Machine-learning estimates, not calculations

When the δ-NbN (100)/CaSc2O4 (001) interface is calculated with ML-predicted r²SCAN+rVV10 (remark: this method failed a lab check: work of separation), the interface separation energy is 1.87 J m-2. We ran ML-predicted r²SCAN+rVV10 on the Hf2Ge (101)/InGaO3 (10-10) interface (remark: this method failed a lab check: work of separation) and found that its interface separation energy is 2.6 J m-2. We ran ML-predicted r²SCAN+rVV10 on the Sb (0001)/NbRu (110) interface and found that its interface separation energy is 2.15 J m-2. When the Zr (10-11)/TaN (10-10) [P-6m2] interface is calculated with ML-predicted r²SCAN+rVV10, the interface separation energy is 3.86 J m-2. When a V (110)/Si2N2O (110) stack is calculated with ML-predicted r²SCAN+rVV10 (remark: this method failed its lab check), the work of interfacial separation per unit area is 2.82 J m-2. When Ca(001) on Si3N4(10−10) (α-silicon nitride structure) is calculated with ML-predicted r²SCAN+rVV10 (remark: this method failed its lab check), the work of interfacial separation per unit area is 2.82 J m-2. We ran ML-predicted r²SCAN+rVV10 on the BaPd (010)/PtGe2 (010) interface and found that its interface separation energy is 1.59 J m-2. When the YbIn (110)/PbTi3O7 (100) interface is calculated with ML-predicted r²SCAN+rVV10 (remark: this method failed a lab check: work of separation), the interface separation energy is 2.13 J m-2. When Pm-3m HoRh(110) on P-6m2 MoP(10-11) is calculated with ML-predicted r²SCAN+rVV10, the interface separation energy is 3.28 J m-2. When the CaPtF6 (01-12)/hexagonal GaN (11-20) interface is calculated with ML-predicted r²SCAN+rVV10, the interface separation energy is 0.91 J m-2. When a Ni (111)/Ti-terminated Ti2SnC (0001) stack is calculated with ML-predicted r²SCAN+rVV10 (remark: this method has passed no lab check, and failed one on pairs that react), the work of interfacial separation per unit area is 5.29 J m-2. When the SnO2 (100)/PtO2 (110) interface is calculated with ML-predicted r²SCAN+rVV10, the interface separation energy is 0.96 J m-2.